A fitted model's guesses for possibly hypothetical materials

1. Ag2HgSnTe2S2 in Pc, (010) surface: ML-r2SCAN+rVV10 IP 5.5 eV
2. Ga5As4P in P-1, (100) surface: ML-r2SCAN+rVV10 IP 5.3 eV
3. (100) MgIn₂Te₄ surface in I4̄, tetragonal: ML-r2SCAN+rVV10 IP 5.7 eV
4. (100) La₂SnO₂S₃ surface in Pnma, orthorhombic: ML-r2SCAN+rVV10 IP 5.5 eV
5. (010) OsSe₂ surface in Pbca, orthorhombic: ML-r2SCAN+rVV10 IP 5.0 eV
6. Fr3LuF6 in I4/m, (110) surface: ML-r²SCAN IP 5.9 eV
7. (100) Nd₂AlO₃N surface in I4mm, tetragonal: ML-r²SCAN (remark: 4f levels left out) IP 3.9 eV
8. (100) La₂Se₃ surface in Pnma, orthorhombic: ML-r²SCAN IP 5.8 eV
9. Sr3Nb4V2O15 in C2/c, (110) surface: ML-r2SCAN+U+rVV10 IP 3.6 eV
10. (0001) LiDyTe₂ surface in R3̄m, rhombohedral: ML-r2SCAN+rVV10 (remark: 4f levels left out) IP 4.2 eV
11. (201̄) Y₃Bi₁₀B₂Cl₅O₂₀ surface in C2/c, monoclinic: ML-r²SCAN IP 6.1 eV
12. (121) Sr₂SnS₄ surface in Pnma, orthorhombic: ML-r2SCAN+rVV10 IP 5.4 eV
13. (112) SnPtO₂ surface in I4₁22, tetragonal: ML-r²SCAN IP 5.2 eV
14. Sm2Ti2O7 in Fd-3m, (110) surface: ML-r²SCAN (remark: 4f levels left out) IP 5.9 eV
15. (101̄0) Sr₂TeAt₂ surface in P3̄m1, trigonal: ML-r2SCAN+rVV10 IP 5.5 eV
16. (0001) Na₂ThAs₂ surface in P3̄m1, trigonal: ML-r²SCAN IP 2.6 eV
17. Rb2GdYCr4S10 in P-3m1, (0001) surface: ML-r2SCAN+rVV10 IP 2.0 eV
18. (100) Rb₂InSn₄As₇ surface in Pmn2₁, orthorhombic: ML-r2SCAN+rVV10 IP 3.8 eV
19. (001) Li₂P₃ surface in C2/m, monoclinic: ML-r2SCAN+rVV10 IP 3.7 eV
20. (310) Nb₂O₅ surface in I4/m, tetragonal: ML-r2SCAN+rVV10 IP 7.6 eV
21. (110) Tl₃NbS₄ surface in I4̄3m, cubic: ML-r²SCAN IP 5.6 eV
22. (112̄0) BaSn₂Te₂O₇ surface in R3̄c, rhombohedral: ML-r²SCAN IP 5.5 eV
23. SrPdTeO6 in P312, (0001) surface: ML-r²SCAN IP 4.0 eV
24. (110) CaCdF₄ surface in P4/mmm, tetragonal: ML-r2SCAN+rVV10 IP 8.0 eV
25. Ga2SbP in Pmn21, (010) surface: ML-r2SCAN+rVV10 IP 4.8 eV
26. (0001) GaAl₅Sb₆ surface in P31m, trigonal: ML-r2SCAN+rVV10 IP 5.0 eV
27. (001) HfOSe surface in P4/nmm, tetragonal: ML-r2SCAN+rVV10 IP 6.5 eV
28. (010) K₂Sr₃Ta₂Re₂Se₁₃ surface in Cmcm, orthorhombic: ML-r²SCAN IP 3.8 eV
29. (201̄) LiBaSrMg₂BN₄ surface in P2₁/m, monoclinic: ML-r²SCAN IP 2.3 eV
30. K2BeSiO4 in P-1, (001) surface: ML-r²SCAN IP 4.3 eV
31. (0001) K₃AcV₂O₈ surface in P3̄m1, trigonal: ML-r²SCAN IP 6.0 eV
32. (001) Zn₂Si₅O₁₂ surface in P1, triclinic: ML-r²SCAN IP 7.4 eV